Surrogate-model predictions

| formula | symmetry | system | method | remark | (3+/+) CTL above the VBM [eV] |
|---|---|---|---|---|---|
| 4H-SiC | P63mc | Sb on Si's site next to Te on C's site | estimated HSE06 | shallow levels aren't counted | 1.65 |